Within ML-r2SCAN meta-GGA, IrZr₂Hf (space group P4/mmm) is found to have a bulk modulus −V(∂P/∂V) of 136 GPa.
Within ML-r2SCAN meta-GGA, Ba8Ag2Au (space group C2/m) is found to have a min. plasma freq. of 1.5 eV.
Within ML-r2SCAN meta-GGA, VCr₂Te₄ (space group C2/m) is found to have a DOS at E_F of 0.28 per eV per atom.
Sr2MgTeO6 (space group P21/c) was studied in ML-r2SCAN meta-GGA, where its ΔE(VB1–VB2) equals 0.00 eV.